Y₂Ga₂Ge (C2/m, No. 12) / ML-r2SCAN, quasi-harmonic to first order / r2SCAN-calculated average linear thermal expansivity at T = 300 K 12.5 10⁻⁶/K
KTa3O8 (P21/c) / ML-r2SCAN, quasi-harmonic to first order / r2SCAN-calculated average linear thermal expansivity at T = 300 K 7.7 10⁻⁶/K
Ba₅Pt₂Au₂ (Cmce, No. 64) / ML-r2SCAN, quasi-harmonic to first order / r2SCAN-calculated average linear thermal expansivity at T = 300 K 17.3 10⁻⁶/K
Ag₅Zn₈ (Ibam, No. 72) / ML-r2SCAN, quasi-harmonic to first order / r2SCAN-calculated average linear thermal expansivity at T = 300 K 21.7 10⁻⁶/K
Y₃Zr₃Al₂Co₂ (Cmcm, No. 63) / ML-r2SCAN meta-GGA / mean linear CTE at 300 K 9.6 10⁻⁶/K
Y₃RuSb₆ (Pbcm, No. 57) / ML-r2SCAN meta-GGA / mean linear CTE at 300 K 11.8 10⁻⁶/K
NbSi (Cmcm, No. 63) / ML-r2SCAN, quasi-harmonic to first order / r2SCAN-calculated average linear thermal expansivity at T = 300 K 7.4 10⁻⁶/K
Rh3Ge (Pm-3m) / ML-r2SCAN meta-GGA / mean linear CTE at 300 K 11.3 10⁻⁶/K